{"formula": "Rb2SnTe4", "sg": "C2/m", "case": "temperature: 300 K", "xc": "ML-r²SCAN+rVV10", "monoisotopic lattice thermal conductivity [W/(m K)]": 0.4}
{"formula": "Mg2AlO2N", "sg": "P63mc", "case": "temperature: 300", "xc": "ML-r2SCAN", "κ_L (avg., isotopically pure, 300 K, r2SCAN-BTE) [W/(m K)]": 69}